Zn₅SeCl₄ (I4₁/a) / ML-HSE06 / estimated direct band gap: 3.1 eV
Bi₄Ho₃TbS₁₂ (I-4) / ML-HSE06 (remark: 4f levels left out) / estimated direct band gap: 2.4 eV
BeAcClO₆ (P1) / ML-HSE06 / estimated direct band gap: 6.7 eV
PbSeS₄ (P2₁/c) / ML-HSE06 / estimated direct band gap: 2.2 eV
CsTiP2S8 (Cc) / ML-HSE06 / estimated direct band gap: 2.3 eV
NdRbTe₂ (R-3m) / ML-HSE06 (remark: 4f levels left out) / estimated direct band gap: 2.7 eV
InLaSe₃ (C2/m) / ML-r2SCAN+rVV10 / estimated direct band gap: 1.3 eV
TlGdBa2F8 (I422) / ML-HSE06 / estimated direct band gap: 6.4 eV
GdRuO4 (I41md) / ML-r2SCANh / estimated direct band gap: 1.5 eV
SnSrTeS (Cmc2₁) / ML-HSE06 / estimated direct band gap: 1.1 eV
ZnPtTiMg (F-43m) / ML-r²SCAN / estimated direct band gap: 0.9 eV
Cu₉Na₃P₄O₁₆ (P-4m2) / ML-HSE06 / estimated direct band gap: 2.3 eV
ZnGaFeO4 (P3m1) / ML-r²SCAN / estimated direct band gap: 1.3 eV
V2SiAs3RhO14 (P-1) / ML-HSE06 / estimated direct band gap: 2.7 eV
GaF₂ (P4₂/mnm) / ML-HSE06 / estimated direct band gap: 4.9 eV
VNpBaO₆ (P312) / ML-HSE06 / estimated direct band gap: 2.3 eV
SeNiO₃ (C2/m) / ML-r2SCAN+U / estimated direct band gap: 3.0 eV
Sr₄As₂Se (Cc) / ML-HSE06 / estimated direct band gap: 2.0 eV
Ti₃NiMg₂O₉ (P-3) / ML-HSE06 / estimated direct band gap: 4.5 eV
Ba2Mn(BO3)2 (P1) / ML-r2SCAN+U / estimated direct band gap: 3.5 eV
C₁₂H₃₆Cl₂P₄Mo (I-42m) / ML-HSE06 / estimated direct band gap: 2.5 eV
PdPtTeS₃ (P2₁/m) / ML-HSE06 / estimated direct band gap: 0.9 eV
Sc₂H₆KO₁₀P₂V₂ (P-1) / ML-HSE06 / estimated direct band gap: 3.1 eV
AcKSiS₄ (P2₁/m) / ML-r2SCAN+rVV10 / estimated direct band gap: 3.4 eV
NbRb₃Te₂Se₂ (Fmm2) / ML-r2SCAN+rVV10 / estimated direct band gap: 1.7 eV
Na2ZnPdPtF10 (P-3m1) / ML-HSE06 / estimated direct band gap: 4.0 eV
Ag₃AuSO₄Te (P2₁3) / ML-HSE06 / estimated direct band gap: 2.3 eV
C₄H₂BrIN₂ (Pnma) / ML-HSE06 / estimated direct band gap: 4.0 eV
Ta₂O₉S₂ (P2₁/c) / ML-r²SCAN / estimated direct band gap: 3.2 eV
Ba₄CaPdSi₈Ga₄O₂₈ (Fmm2) / ML-PBE0 / estimated direct band gap: 5.0 eV
TlRuF6 (P-31c) / ML-r²SCAN / estimated direct band gap: 1.4 eV
Mn2GeSe3 (P21/m) / ML-r2SCAN+rVV10 / estimated direct band gap: 0.7 eV